Estimates for ideal, clean interfaces

We ran ML-r2SCAN+rVV10 on dititanium nitride (111) [P4_2/mnm] on iron monostannide (10-10) [P6/mmm] and found that its work of separation is 2.7 J m-2.
When vanadium diboride (10-12) [P6/mmm] on silicon(110) [Fd-3m] is calculated with ML-r2SCAN+rVV10 (remark: this method failed a lab check: work of separation), the work of separation is 3.2 J m-2.